Machine-learning estimates, not calculations

Calculations on the tetragonal Ti5Si4(001)/cubic TaC(100) interface with surrogate r2SCAN+rVV10 yield a separation work of 2.5 J/m^2.
Calculations on the orthorhombic ScGe2(021)/fcc Au(111) interface with surrogate r2SCAN+rVV10 yield a separation work of 2.1 J/m^2.
With surrogate r2SCAN+rVV10, we obtain for the trigonal MgBe2N2(0001)/columbite MgNb2O6(100) interface a separation work of 1.3 J/m^2.
With surrogate r2SCAN+rVV10, we obtain for the tetragonal Ta2B(101)/SiC(110) [F-43m] interface (remark: this method failed a lab check: work of separation) a separation work of 3.8 J/m^2.
Calculations on the monoclinic V2O5(001)/tetragonal ZrO2(101) interface with surrogate r2SCAN+rVV10 yield a separation work of 0.5 J/m^2.
With surrogate r2SCAN+rVV10, we obtain for the tetragonal ZrH2(101)/tetragonal TlInSe2(211) interface (remark: this method failed a lab check: work of separation) a separation work of 0.9 J/m^2.
With surrogate r2SCAN+rVV10, we obtain for the orthorhombic VB(010)/monoclinic BaBiO3(111) interface (remark: this method failed a lab check: work of separation) a separation work of 3.9 J/m^2.
Calculations on CuAu(101) on CaTiO3(100) (orthorhombic perovskite structure) with surrogate r2SCAN+rVV10 (remark: this method failed a lab check: a work of adhesion's change between two substrates) yield an ideal work of separation (W_sep) of 0.7 J/m^2.
With surrogate r2SCAN+rVV10, we obtain for the cubic LaH2(111)/rhombohedral Fe2O3(0001) interface (remark: this method failed a lab check: work of separation) a separation work of 2.3 J/m^2.
With surrogate r2SCAN+rVV10, we obtain for the cubic NbO(100)/TiSi2(001) [Cmcm] interface a separation work of 3.4 J/m^2.
With surrogate r2SCAN+rVV10, we obtain for a Pt(001)/Nb2C(01−11) stack (remark: this method has passed no lab check, and failed one on pairs that react) an ideal work of separation (W_sep) of 4.9 J/m^2.
With surrogate r2SCAN+rVV10, we obtain for the cubic YPd3(111)/monoclinic CuAl(001) interface a separation work of 3.1 J/m^2.
Calculations on the tetragonal SrO2(001)/wolframite InNbO4(010) interface with surrogate r2SCAN+rVV10 yield a separation work of 1 J/m^2.
With surrogate r2SCAN+rVV10, we obtain for the rock-salt HoAs(100)/hexagonal BeO(11-20) interface (remark: this method failed a lab check: work of separation) a separation work of 0.6 J/m^2.
Calculations on Pm-3m LaPd3(111) on Fm-3m HfB12(111) with surrogate r2SCAN+rVV10 yield a separation work of 3.4 J/m^2.
With surrogate r2SCAN+rVV10, we obtain for the orthorhombic GaO2H(100)/orthorhombic AgCuS(001) interface a separation work of 0.5 J/m^2.
Calculations on the hexagonal NiSb(10-10)/cubic CoGa(111) interface with surrogate r2SCAN+rVV10 yield a separation work of 2.3 J/m^2.
Calculations on an Al3Sc(111)/Ta2O5(110) stack with surrogate r2SCAN+rVV10 (remark: this method failed a lab check: a work of adhesion's change between two substrates) yield an ideal work of separation (W_sep) of 1.3 J/m^2.
With surrogate r2SCAN+rVV10, we obtain for the trigonal TiS2(0001)/monoclinic HgCdO2(11-1) interface a separation work of 0.5 J/m^2.
Calculations on P63/mmc Ru(10-11) on Fm-3m Cu(110) with surrogate r2SCAN+rVV10 yield a separation work of 4 J/m^2.
Calculations on the tetragonal MoO2(100)/monoclinic AlGa3N4(010) [wurtzite (11-20)] interface with surrogate r2SCAN+rVV10 (remark: this method failed a lab check: work of separation) yield a separation work of 1.1 J/m^2.
Calculations on the cubic HoTl(110)/zinc-blende ZnTe(110) interface with surrogate r2SCAN+rVV10 (remark: this method failed a lab check: work of separation) yield a separation work of 1.1 J/m^2.
With surrogate r2SCAN+rVV10, we obtain for the body-centered tetragonal In(110)/orthorhombic SiSe2(010) interface (remark: this method failed a lab check: work of separation) a separation work of 0.3 J/m^2.
Calculations on a Re(0001)/HfSi(111) stack with surrogate r2SCAN+rVV10 (remark: this method has passed no lab check, and failed one on pairs that react) yield an ideal work of separation (W_sep) of 3.9 J/m^2.